formula	space group	system	method	remark	result
MoSCl	F-43m	H interstitial defect	an ML model of the study of a defect (r2SCAN+rVV10, against HSE06's band edges)	further charges may be stable	E_form (mid-gap Fermi level, growth conditions favoring the defect) 2.04 eV
HgS	Pm-3n	(310)-oriented surface	ML-r2SCAN+rVV10	-	valence band maximum below the vacuum level 5.74 eV
W8Ti2Se13Te16	P-1	-	ML-G0W0 with spin-orbit coupling	-	estimated band gap Eg 0.94 eV
bilayer NbF4	-	-	ML-r2SCAN+rVV10	this method failed a lab check	ideal work of separation 0.428 J/m^2
RhSbTe	P4/nmm	(201) surface	ML-DFT (r2SCAN)	-	surface energy per unit area 0.87 J/m^2
NiSi2(110)/ML PbI2 junction	-	-	ML-r2SCAN+rVV10	-	unrelaxed work of separation W_sep 0.26 J/m^2
CuSb3Nb6O24	R3	-	ML-hybrid DFT (HSE06)	-	estimated band gap Eg 2.72 eV
TaRh3 contact on Ga2AsSb(110)	-	-	ML-DFT (r2SCAN)	-	interfacial energy per unit area (γ_int) 0.60 J/m^2
Al3Ga	Im-3	(100)-oriented surface	ML-DFT (r2SCAN)	-	surface energy per unit area 0.82 J/m^2
Al2ZnSr2As4	P2_1	-	ML-r2SCAN and r2SCAN+rVV10	-	ε(0) 15.7
YB2(11-20)/cubic C(100) junction	-	-	ML-r2SCAN+rVV10	this method failed a lab check	work of separation W_sep 3.86 J/m^2
Fr2NaSbCl6	Fm-3m	-	ML-r2SCAN+rVV10	-	estimated band gap Eg 3.39 eV
Ir4Ru	I4/m	(231)-oriented surface	ML-DFT (r2SCAN)	-	WF 5.10 eV
SnPtRb2Te4	I4/mcm	temperature: 300	ML-r2SCAN+rVV10	-	average lattice thermal conductivity κL at room temperature without isotope scattering (Boltzmann transport equation, r2SCAN) 1.03 W/m-K
ZrCu2S3	C2/m	(001)-oriented surface	ML-DFT (r2SCAN)	-	valence band maximum below the vacuum level 5.32 eV
ZrRh3 contact on AlGaN2(10-10)	-	-	ML-r2SCAN with HSE06 band edges	this method failed a lab check	n-type Schottky barrier height 2.07 eV
crystalline TaC/amorphous Al2O3 interface	-	-	ML-DFT (r2SCAN)	a learned potential made the glass; this method failed a lab check	gate electrode EWF 3.80 eV
PdMn2	I4/mmm	-	ML-DFT (r2SCAN)	-	free-carrier plasma frequency 3.79 eV
Cd10Cr4O25P2	P1	-	ML-PBEsol+U	-	ε(0) 13.7
GaInCu2S4	I-4	substitutional N on the S site	ML-r2SCAN with HSE06 band edges	further charges may be stable	transition level ε(0/1−) measured from the VBM 0.54 eV
WAlO4	C2/m	substitutional N on the O site, in the growth regime where the defect forms most readily	ML-r2SCAN with HSE06 band edges	further charges may be stable	defect formation enthalpy with the Fermi energy at midgap 1.22 eV
EuSi2 contact on AlN(000-1)	-	-	ML-r2SCAN with HSE06 band edges	this method failed a lab check	n-type Schottky barrier height 2.76 eV
GaSb/In0.75Al0.1875Ga0.0625As0.6875Sb0.3125 heterostructure (substrate: GaSb(001))	-	-	ML-HSE06+SOC	this method failed a lab check	valence band offset (first layer relative to the second layer) 0.39 eV
HfOs/amorphous Al2O3 interface	-	-	ML-DFT (r2SCAN)	a learned potential made the glass	unrelaxed work of separation 3.28 J/m^2
Hf2Al2Ba2O9	Pbcn	substitutional N on the O site	ML-r2SCAN with HSE06 band edges	further charges may be stable	transition level ε(0/1−) measured from the VBM 2.39 eV
non-crystalline WO3–P2O5–PbO (57.1 mol% WO3, 14.3 mol% P2O5, 28.6 mol% PbO)	-	-	ML-r2SCAN+rVV10	a learned potential made the glass	energy of formation ΔEf -2.22 eV/atom
Al12CaSi4O27	P-3	-	ML-DFT-PBEsol	-	bulk modulus 217 GPa
RuBiLaO5	Pbcn	(111)-oriented surface	ML-r2SCAN+rVV10	-	surface energy per unit area 1.08 J/m^2
CdF3	R-3	-	ML-HSE06+D3	-	estimated band gap Eg 2.81 eV
RhPd2	P4_2/mnm	-	ML-r2SCAN, quasi-harmonic to first order	-	direction-averaged linear expansion coefficient αL(300 K) computed with the r2SCAN functional 10.9 ×10⁻⁶ K⁻¹
non-crystalline Ta2O5-La2O3 (molar ratio 90:10)	-	-	ML-r2SCAN with HSE06's shift	a learned potential made the glass; this method failed a lab check	estimated Tauc gap 4.70 eV
ZrKFr2OF5	I4mm	-	ML-hybrid DFT (HSE06)	-	estimated band gap Eg 6.31 eV